crystal	space group	method	daylight transmission at 10 nm thickness [%]
intermetallic La₂Au₂Bi	P4/mbm, tetragonal	ML-r2SCAN+rVV10	28
MgZr₂NiAu₂O₃	Amm2, orthorhombic	ML-r2SCAN meta-GGA	38